Estimates, from a fitted model

# ML-estimated phonon thermal conductivity [W/m·K]; ML-estimated characteristic Debye temperature [kelvin]
In2 Ru1 S1 2.15 247
Co1 Rh2 13.2 451
Bi2 Ce1 Ir2 2.68 186
CaZn2In2 2.73 244
Al2 Cu2 Yb1 5.9 308
O1 Sn1 Te1 3.18 193
Cu4 Fe1 O3 4.45 254
CrGeSe3 3.65 233
Al4 Ce2 Ge1 Hf1 Rh2 4.42 292
Gd2 In1 Ir2 3.42 204
TaCoPb 6.7 286
Na1 Sb3 Si3 2.69 219
Zr1.0864Nb0.0336Ir0.98Ge0.9 5.6 321
Ir1 Pb2 2.23 160
Ga6 Rh1 Ru1 1.88 327
Cu0.01Bi2Te2.34Se0.66 0.83 161
Al1 Ga3 Sb4 19.9 277
Ba0.736Fe4Cu0.184Sb12.04 1.61 289
Er1 Ni1 P1 6.4 347
Cu1 P1 S1 5.6 354
Ba0.02Eu0.98Mg2Bi2 3.71 199
Si0.95H0.05 25.4 555
YbCd2O2 3.39 267
Rb4SiAs6 0.55 169
BaAg2Se2 0.81 182
Cu0.3Ag0.7InTe2 1.48 169
RbEu(NiAs)4 2.73 206
Al2 Mg2 S5 5.0 397
S5 Y2 Zr1 2.02 351
Tl0.8In0.87Sn0.13Se2 0.440 150
Hf1 Sb2 Zn2 2.24 230
BaFe2As1.64P0.36 (I4/mmm, tetragonal) 4.41 313